thorium monotelluride (100) deposited on calcium hydride chloride (001) by ML-r2SCAN+rVV10 with HSE06 band edges (remark: this method failed a lab check) => electron barrier 0.8 eV
Zr3BeGa2N6 in No. 8 by ML-r2SCAN => bulk modulus 197 GPa
Ba5Al6 in P-6m2 by ML-r2SCAN => energy of formation -0.2 eV per atom
Np2Pt2Bi(100) surface in No. 127 by ML-r2SCAN => surface energy 1.1 J/m²
a-SiBAlON (28 at.% Si, 8.3 at.% B, 3.2 at.% Al, 35.8 at.% O and 24.9 at.% N) by ML-r2SCAN+rVV10 (remark: a learned potential made the glass) => Young's modulus 124 GPa
NaBa2ReN4 in P21/m by ML-G0W0 with spin-orbit coupling => predicted band gap 3.3 eV
film of TaRu(101) on Ti5Te4(110) by ML-r2SCAN+rVV10 (remark: this method failed a lab check) => work of separation 2.1 J/m²
crystalline Zr3AlN4/a-Al2O3, with 7 interfacial O atoms per nm² by ML-r2SCAN (remark: a learned potential made the glass; this method failed a lab check) => effective work function 4.7 eV
gallium(II) sulfide monolayer/zirconium(0001) interface by ML-r2SCAN+rVV10 with HSE06 band edges (remark: this method failed a lab check) => electron barrier 1.7 eV
platinum disulfide monolayer/tin(101) interface by ML-r2SCAN+rVV10 with HSE06 band edges (remark: this method failed a lab check) => electron barrier 0.8 eV
TiRu/boron arsenide (001) Schottky contact by ML-r2SCAN with HSE06 band edges (remark: this method failed a lab check) => electron barrier 1.1 eV
Zn2TeSeF12(10-14) surface in No. 148, from the bulk band edges by ML-r2SCAN+U => ionization potential 7.8 eV